Estimates, from a fitted model

Columns: ML-estimated melting point [K]; ML-estimated hardness H [GPa]; ML-estimated thermal conductivity [W/(m K)]; ML-estimated volume per atom [Å³]
Yb₂Si 1453 2.51 1.7 26.2
BeB₂C₂ 2302 21.1 55 7.84
KHg₃Pb₂I₁₁ 606 0.498 0.26 40.9
Ga₃AsS₃ (Cm) 1354 4.89 2.8 21.8
CoI3 564 1.23 1.1 33.9
Sm₂₆Pd₉Ru₈ 1120 3.03 2.4 24.7
Ge₂C₃I₁₃ 394 1.00 1.0 39.1
ErPt 2210 3.52 30 20.9
Y26In9Co8 1207 3.88 1.2 25.6
Al₄HgO₇ 1825 8.6 4.5 12.12
Rb₃Sb₂Cl₉ 813 0.65 0.50 31.8
K2Rb3SmCoCl10 824 0.86 0.69 30.2
Rb₄IrO₄ (P2₁/c) 1025 2.35 1.1 21.3
K₃LuS₃ 1317 1.00 1.7 29.2
ZnO₀.₈S₀.₂ 1936 3.66 11 13.46
YbPt₄ 2146 3.70 23 17.25
RuSn 1770 6.2 15 18.12
Ti₂B₃ 3029 29.5 78 9.38
La₃AlSe₆ 1628 3.05 1.0 27.1
NdH₈C₆SeNO₉ 556 1.75 1.6 10.71
Mn₀.₀₄Fe₂.₇₉O₄ 1735 8.0 10 10.14
CeGa₈Br₄ 786 2.14 2.7 24.2
Zr₂Fe₁₈Ge₁₁ 1483 7.1 3.7 13.17
TbY3S2O4 2359 6.2 6.9 16.51